# Approximate values from a learned model for known or invented materials

crystal	space group	case	theory	remark	result
La3AuO6	P-1, #2	-	ML-r²SCAN	-	CBM effective mass 2.07 m₀
PtSn/GaSb(100)	-	-	ML-r²SCAN	-	interface energy 0.52 J/m2
Ti(10-11) [P6_3/mmc] on top of TiNiSn(110) [F-43m]	-	-	ML-r2SCAN+rVV10	this method failed a lab check	work of interfacial separation 3.90 J/m2
amorphous Ga0.58Si0.42OxNy (N/(N+O) = 0.22)	-	-	an ML model of a learned potential	-	density ρ 3.50 g/cc
(131)-oriented Ti4Nb3V9Ga9Mo4 surface	Cmcm, #63	-	ML-r²SCAN	-	specific surface energy 2.28 J/m2
Ca2PtTi2O8	C2/m, #12	-	ML-HSE06	-	enthalpy of formation -2.62 eV per atom
Mg6AlCdAgSe9	P4mm, #99	Mg vacancy migration, ion charge: 2, path: the easiest	ML-HSE06 on a learned potential's paths	-	diffusion barrier 0.75 eV
Sr3Lu2Mo2O11	P222	-	ML-r²SCAN	-	average linear thermal expansivity at T = 300 K 8.1 ×10⁻⁶ K⁻¹